Output of a DFT surrogate for real and hypothetical materials (not calculations)

We ran ML-r²SCAN on cadmium thioaluminate (Fd-3m) (remark: without LO-TO splitting) and found that its maximum zone-center phonon frequency (no LO-TO splitting) is 444 cm-1.
When Zn3AsON3 (Cm) is calculated with ML-r2SCAN+U+rVV10 (remark: without LO-TO splitting), the maximum zone-center phonon frequency (no LO-TO splitting) is 787 cm-1.